# Neural-network predictions (not calculations)

crystal; space group; theory; result
Na5ReO6; C2/m, monoclinic; ML-DFT (r2SCAN); hole density of states mass 16.0 m_e
MgSi6Al; P4/mmm; ML-DFT (r2SCAN); absorption of a small sphere in water (400 to 700 nm) 7.11 μm²/μm³